Surrogate-model predictions

AuSn(10-11)/Y5Ge3(10-10) stack | surrogate r2SCAN+rVV10 | ideal work of separation (W_sep): 2.73 J/m²
tantalum arsenide (101)/LaMg(100) stack | surrogate r2SCAN+rVV10 | ideal work of separation (W_sep): 2.78 J/m²
P63/mmc Mg(0001) on P4/mmm FePt(001) | surrogate r2SCAN+rVV10 | ideal work of separation (W_sep): 3.27 J/m²
zirconium silicon sulfide (001)/germanium(111) stack | surrogate r2SCAN+rVV10 (remark: this method failed a lab check: work of separation) | ideal work of separation (W_sep): 0.78 J/m²
ditantalum boride (001)/SRO(010) stack | surrogate r2SCAN+rVV10 | ideal work of separation (W_sep): 6.21 J/m²
niobium diantimonide (10-1)/tin monoxide (001) stack | surrogate r2SCAN+rVV10 (remark: this method failed a lab check: work of separation) | ideal work of separation (W_sep): 0.6 J/m²
molybdenum diselenide (0001)/strontium nitride bromide (0001) stack | surrogate r2SCAN+rVV10 | ideal work of separation (W_sep): 0.18 J/m²
Pnma SrNbO3(100) on R-3m Ba2NF(10-14) | surrogate r2SCAN+rVV10 (remark: this method failed a lab check: work of separation) | ideal work of separation (W_sep): 1.57 J/m²
P63mc BeO(10-10) on I41/amd TaBO4(110) | surrogate r2SCAN+rVV10 | ideal work of separation (W_sep): 0.61 J/m²
scandium monoselenide (100)/Cu2CdGeTe4(103) stack | surrogate r2SCAN+rVV10 (remark: this method failed a lab check: work of separation) | ideal work of separation (W_sep): 0.95 J/m²
Pm-3n W(111) on P-3m1 CaMg2N2(0001) | surrogate r2SCAN+rVV10 (remark: this method failed a lab check: work of separation) | ideal work of separation (W_sep): 2.94 J/m²
tantalum carbide (100)/MgCu2(100) stack | surrogate r2SCAN+rVV10 | ideal work of separation (W_sep): 2.24 J/m²
LaZn5(0001)/SrIn2P2(0001) stack | surrogate r2SCAN+rVV10 (remark: this method failed a lab check: work of separation) | ideal work of separation (W_sep): 2 J/m²
RbDyO2(10-14)/Ba2NF(01-12) stack | surrogate r2SCAN+rVV10 | ideal work of separation (W_sep): 0.55 J/m²
niobium carbide (100)/scandium disilicate (110) stack | surrogate r2SCAN+rVV10 (remark: this method failed a lab check: work of separation) | ideal work of separation (W_sep): 1.3 J/m²
boron(01-12)/AlGaN2(010) [wurtzite (10-10)] stack | surrogate r2SCAN+rVV10 | ideal work of separation (W_sep): 2.9 J/m²